Machine-learning estimates, not calculations

## Cu (100) (Fm-3m)/KBr (100) (Fm-3m) interface
estimated r2SCAN+rVV10 results
remark: this method failed a lab check: work of separation
work of separation per unit area: 0.4 J m⁻²

## Cu2GeSe3 (010) (Cc)/SnTe (110) (Fm-3m) interface
estimated r2SCAN+rVV10 results
work of separation per unit area: 0.4 J m⁻²

## HfS2 (0001) (P-3m1)/Sr2PdO3 (001) (Immm) interface
estimated r2SCAN+rVV10 results
work of separation per unit area: 0.6 J m⁻²

## R32 Ni3Se2(10-11) on P-6m2 WC(11-20)
estimated r2SCAN+rVV10 results
work of separation per unit area: 2.5 J m⁻²

## V5Si3 (110) (I4/mcm)/Cr3C (010) (Pnma) interface
estimated r2SCAN+rVV10 results
work of separation per unit area: 5.6 J m⁻²

## YNi2 (110) (Fd-3m)/PtTe (0001) (R-3m) interface
estimated r2SCAN+rVV10 results
work of separation per unit area: 2.2 J m⁻²

## ThCu2P2 (10-11) (P-3m1)/BaMg2As2 (0001) (P-3m1) interface
estimated r2SCAN+rVV10 results
work of separation per unit area: 1 J m⁻²

## P42/n Nb3Si(100) on P63/mmc Zr(10-10)
estimated r2SCAN+rVV10 results
work of separation per unit area: 4.2 J m⁻²

## Pb (111)–NaTaO3 (010) (orthorhombic perovskite structure) interface
estimated r2SCAN+rVV10 results
remark: this method failed a lab check: a work of adhesion's change between two substrates
interface separation energy: 0.5 J m⁻²

## CuCl (100) (F-43m)/CaZnF4 (001) (I41/a) interface
estimated r2SCAN+rVV10 results
work of separation per unit area: 0.5 J m⁻²

## RuO2 (100) (P42/mnm)/Pd13Te3 (100) (Fd-3m) interface
estimated r2SCAN+rVV10 results
work of separation per unit area: 1.8 J m⁻²

## Pmmn TaNi3(100) on Pm-3n Mo3Si(110)
estimated r2SCAN+rVV10 results
work of separation per unit area: 4.9 J m⁻²

## Al(111) on WC-ended W2C(110) (ζ-Fe2N structure)
estimated r2SCAN+rVV10 results
remark: this method has passed no lab check, and failed one on pairs that react
interface separation energy: 3.4 J m⁻²

## MoS2 (0001) (P63/mmc)/GaN (11-20) (P63mc) interface
estimated r2SCAN+rVV10 results
work of separation per unit area: 0.3 J m⁻²

## VIr3 (111) (Pm-3m)/Mo5Si3 (101) (I4/mcm) interface
estimated r2SCAN+rVV10 results
work of separation per unit area: 5.1 J m⁻²

## PdGe (011) (Pnma)/MoGe2 (100) (Pnma) interface
estimated r2SCAN+rVV10 results
work of separation per unit area: 2.5 J m⁻²

## HfN (100) (Fm-3m)/Co2Si (100) (Pnma) interface
estimated r2SCAN+rVV10 results
work of separation per unit area: 4.4 J m⁻²

## AlInAs2 (100) (P-4m2) [zincblende (110)]/CsAu (110) (Pm-3m) interface
estimated r2SCAN+rVV10 results
work of separation per unit area: 0.7 J m⁻²

## CuMnAs (100) (P4/nmm)/NdGa2 (10-11) (P6/mmm) interface
estimated r2SCAN+rVV10 results
work of separation per unit area: 2 J m⁻²

## HfMo2 (110) (Fd-3m)/HfO2 (010) (Pbca) interface
estimated r2SCAN+rVV10 results
remark: this method failed a lab check: work of separation
work of separation per unit area: 2.7 J m⁻²

## K2Se (111) (Fm-3m)/ZnSb2O6 (101) (P42/mnm) interface
estimated r2SCAN+rVV10 results
work of separation per unit area: 0.9 J m⁻²

## SiTe2 (0001) (P-3m1)/Pt5Se4 (001) (P21/c) interface
estimated r2SCAN+rVV10 results
work of separation per unit area: 0.6 J m⁻²

## Pa (110) (I4/mmm)/BAs (110) (F-43m) interface
estimated r2SCAN+rVV10 results
remark: this method failed a lab check: work of separation
work of separation per unit area: 3.2 J m⁻²

## Tl(0001) on MoC(10−11) (tungsten carbide structure)
estimated r2SCAN+rVV10 results
remark: this method has passed no lab check, and failed one on pairs that react
interface separation energy: 1.7 J m⁻²